Estimated by a model fitted to DFT

## cubic TiPtGe(110) deposited on cubic Mg<sub>2</sub>Sn(110)
surrogate r2SCAN+rVV10 results
work per unit area to separate the interface into two free surfaces: 2.01 J m-2

## Fm-3m SrS(100) on Fm-3m K2Te(111)
surrogate r2SCAN+rVV10 results
work per unit area to separate the interface into two free surfaces: 0.24 J m-2

## R-3m Ge4As2Te7(0001) on I4/mmm Ba4Sb2O(001)
surrogate r2SCAN+rVV10 results
work per unit area to separate the interface into two free surfaces: 0.53 J m-2

## cubic VIr<sub>3</sub>(100) deposited on cubic SrZrO<sub>3</sub>(100)
surrogate r2SCAN+rVV10 results
remark: this method failed a lab check: work of separation
work per unit area to separate the interface into two free surfaces: 2.2 J m-2

## rhombohedral Ti<sub>5</sub>Al<sub>2</sub>C<sub>3</sub>(0001) deposited on tetragonal La<sub>2</sub>BiO<sub>2</sub>(103)
surrogate r2SCAN+rVV10 results
work per unit area to separate the interface into two free surfaces: 2.47 J m-2

## tetragonal W<sub>5</sub>Si<sub>3</sub>(101) deposited on tetragonal MoO<sub>2</sub>(101)
surrogate r2SCAN+rVV10 results
work per unit area to separate the interface into two free surfaces: 3.24 J m-2

## P213 PtAl(100) on Im-3m Nb(100)
surrogate r2SCAN+rVV10 results
work per unit area to separate the interface into two free surfaces: 4.17 J m-2

## tetragonal GeO<sub>2</sub>(100) deposited on orthorhombic SrZnO<sub>2</sub>(001)
surrogate r2SCAN+rVV10 results
work per unit area to separate the interface into two free surfaces: 1.32 J m-2

## hexagonal Nb<sub>2</sub>GaC(0001) deposited on orthorhombic ScAlN<sub>2</sub>(010) [wurtzite (10-10)]
surrogate r2SCAN+rVV10 results
remark: this method failed a lab check: work of separation
work per unit area to separate the interface into two free surfaces: 2.54 J m-2

## orthorhombic Ga(001) deposited on hexagonal Sr<sub>3</sub>GaN<sub>3</sub>(0001)
surrogate r2SCAN+rVV10 results
remark: this method failed a lab check: work of separation
work per unit area to separate the interface into two free surfaces: 1.74 J m-2

## Pnma TiSi(110) on P63/mmc La(0001)
surrogate r2SCAN+rVV10 results
work per unit area to separate the interface into two free surfaces: 2.44 J m-2

## orthorhombic LaRhO<sub>3</sub>(001) deposited on orthorhombic GdScO<sub>3</sub>(100)
surrogate r2SCAN+rVV10 results
work per unit area to separate the interface into two free surfaces: 3.2 J m-2

## rhombohedral PtCoO<sub>2</sub>(11-20) deposited on TaN(10-10) [P-6m2]
surrogate r2SCAN+rVV10 results
work per unit area to separate the interface into two free surfaces: 1.95 J m-2

## hexagonal CrSb(10-10) deposited on orthorhombic NiSi(001)
surrogate r2SCAN+rVV10 results
work per unit area to separate the interface into two free surfaces: 2 J m-2

## P4/nmm PaAs2(001) on Fm-3m CeO2(111)
surrogate r2SCAN+rVV10 results
remark: this method failed a lab check: work of separation
work per unit area to separate the interface into two free surfaces: 1.49 J m-2

## orthorhombic YSi(010) deposited on hexagonal MgB<sub>2</sub>(10-10)
surrogate r2SCAN+rVV10 results
work per unit area to separate the interface into two free surfaces: 2.8 J m-2

## cubic HoRh(111) deposited on tetragonal Mo<sub>5</sub>Si<sub>3</sub>(110)
surrogate r2SCAN+rVV10 results
work per unit area to separate the interface into two free surfaces: 3.91 J m-2

## rhombohedral Ni<sub>3</sub>S<sub>2</sub>(01-12) deposited on cubic GaAs(110)
surrogate r2SCAN+rVV10 results
remark: this method failed a lab check: work of separation
work per unit area to separate the interface into two free surfaces: 1.58 J m-2

## Fm-3m Ag(111) on Im-3m Fe(110)
surrogate r2SCAN+rVV10 results
work per unit area to separate the interface into two free surfaces: 2.78 J m-2

## trigonal Ta<sub>2</sub>C(01-11) deposited on cubic Li(110)
surrogate r2SCAN+rVV10 results
work per unit area to separate the interface into two free surfaces: 2.15 J m-2

## hexagonal V<sub>2</sub>AlC(0001) deposited on monoclinic Lu<sub>2</sub>WO<sub>6</sub>(001)
surrogate r2SCAN+rVV10 results
remark: this method failed a lab check: work of separation
work per unit area to separate the interface into two free surfaces: 3.15 J m-2

## orthorhombic BaPd(010) deposited on rhombohedral B<sub>6</sub>As(10-11)
surrogate r2SCAN+rVV10 results
remark: this method failed a lab check: work of separation
work per unit area to separate the interface into two free surfaces: 1.67 J m-2

## cubic Ac(110) deposited on tetragonal Ir<sub>3</sub>Si(110)
surrogate r2SCAN+rVV10 results
work per unit area to separate the interface into two free surfaces: 4.06 J m-2

## Fm-3m TiC(100) on Pm-3n V3Ge(100)
surrogate r2SCAN+rVV10 results
work per unit area to separate the interface into two free surfaces: 2.9 J m-2

## Pm-3m RuAl(100) on Cmc21 BaMgF4(010)
surrogate r2SCAN+rVV10 results
remark: this method failed a lab check: work of separation
work per unit area to separate the interface into two free surfaces: 0.67 J m-2

## tetragonal NbTe<sub>4</sub>(111) deposited on trigonal HfS<sub>2</sub>(0001)
surrogate r2SCAN+rVV10 results
remark: this method failed a lab check: work of separation
work per unit area to separate the interface into two free surfaces: 0.21 J m-2

## orthorhombic LaYO<sub>3</sub>(110) deposited on rhombohedral B<sub>6</sub>As(01-12)
surrogate r2SCAN+rVV10 results
work per unit area to separate the interface into two free surfaces: 1.71 J m-2

## Cu3Au(111) on B-ended AlB2(0001) (aluminium diboride structure)
surrogate r2SCAN+rVV10 results
remark: this method has passed no lab check, and failed one on pairs that react
reversible work per unit area to separate the interface into two free surfaces: 2.77 J m-2

## cubic Mo(100) deposited on orthorhombic Ag<sub>3</sub>Sn(100)
surrogate r2SCAN+rVV10 results
work per unit area to separate the interface into two free surfaces: 2.96 J m-2

## orthorhombic CsS(101) deposited on monoclinic Cu<sub>2</sub>SiS<sub>3</sub>(010)
surrogate r2SCAN+rVV10 results
work per unit area to separate the interface into two free surfaces: 0.48 J m-2

## P6/mmm LaCu2(0001) on Fd-3m TiW(111) [bcc (111)]
surrogate r2SCAN+rVV10 results
work per unit area to separate the interface into two free surfaces: 3.93 J m-2

## Fm-3m Au(110) on R-3m HgIn(01-12)
surrogate r2SCAN+rVV10 results
work per unit area to separate the interface into two free surfaces: 1.97 J m-2